Machine-learning estimates, not calculations

* body-centered cubic Na(110)/tetragonal Pt₂Si(100) interface: ML-r2SCAN+rVV10 ideal work of separation (W_sep) 2 J m⁻²
* P6/mmm ThNi2(0001) on Im-3m Nb(111): ML-r2SCAN+rVV10 ideal work of separation (W_sep) 4.23 J m⁻²
* Mo(110) on Sc-ended ScB2(0001) (aluminium diboride structure): ML-r2SCAN+rVV10 (remark: this method has passed no lab check, and failed one on pairs that react) separation work 3.73 J m⁻²
* Cu₃Au(111)/Sc-terminated ScB₂(11−21) (aluminium diboride type): ML-r2SCAN+rVV10 (remark: this method has passed no lab check, and failed one on pairs that react) separation work 2.44 J m⁻²
* tetragonal MoB(001)/rhombohedral Ti₅Al₂C₃(0001) interface: ML-r2SCAN+rVV10 ideal work of separation (W_sep) 5.16 J m⁻²
* Pm-3m PrMg(100) on P3121 BaZnO2(01-12): ML-r2SCAN+rVV10 (remark: this method failed a lab check: work of separation) ideal work of separation (W_sep) 1.86 J m⁻²
* hexagonal VP(10-10)/hexagonal Cr₂AlC(0001) interface: ML-r2SCAN+rVV10 ideal work of separation (W_sep) 4.05 J m⁻²
* cubic PtAl(110)/orthorhombic AlTaO₄(010) interface: ML-r2SCAN+rVV10 (remark: this method failed a lab check: work of separation) ideal work of separation (W_sep) 1.87 J m⁻²
* full-Heusler Co₂MnSn(110)/cubic CaS(100) interface: ML-r2SCAN+rVV10 (remark: this method failed a lab check: work of separation) ideal work of separation (W_sep) 0.87 J m⁻²
* P42/mnm IrO2(101) on Fd-3m YRh2(111): ML-r2SCAN+rVV10 ideal work of separation (W_sep) 4.6 J m⁻²
* orthorhombic LaRh(010)/tetragonal VNi₃(101) interface: ML-r2SCAN+rVV10 ideal work of separation (W_sep) 3.06 J m⁻²
* Pd(001)/ReB₂(10−10) (rhenium diboride type): ML-r2SCAN+rVV10 (remark: this method has passed no lab check, and failed one on pairs that react) separation work 4.78 J m⁻²